Predictions of a model fitted to DFT for materials that may not exist (not first-principles results)

[ML-r2SCAN] orthorhombic AgCu₆In (Amm2): formation enthalpy with spin-orbit coupling = 0.05 eV per atom
[ML-r²SCAN+rVV10] monoclinic KSmPaTl₃Se₆ (P2₁/m): formation enthalpy with spin-orbit coupling = -1.28 eV per atom
[ML-r2SCAN] orthorhombic Ba₂Rh₃Sn₅ (Ibam): formation enthalpy with spin-orbit coupling = -0.62 eV per atom
[ML-r2SCAN] orthorhombic Ti₅Ga₂P₂ (Cmce): formation enthalpy with spin-orbit coupling = -0.89 eV per atom
[ML-r2SCAN] trigonal LaF₃ (P-3c1): formation enthalpy with spin-orbit coupling = -3.77 eV per atom
[ML-r2SCAN] Sr3AuAl (C2/m): formation enthalpy with spin-orbit coupling = -0.39 eV per atom
[ML-r2SCAN] orthorhombic Sr₃Ca₃In₈Pt₈ (Immm): formation enthalpy with spin-orbit coupling = -0.80 eV per atom
[ML-r²SCAN+rVV10] tetragonal Cs₂Ca₂GeAs (P4mm): formation enthalpy with spin-orbit coupling = -0.73 eV per atom